Surrogate-model predictions

Within surrogate r2SCAN+rVV10, CdF₂(111) on top of K₂O(111) is found to have an ideal work of separation of 0.53 J/m2.